Crystal	Symmetry	Theory	Net moment [μB/atom]
hexagonal Mn₃NbNi₆As₄O₂₄	P6̄m2	ML-r²SCAN+U	0.01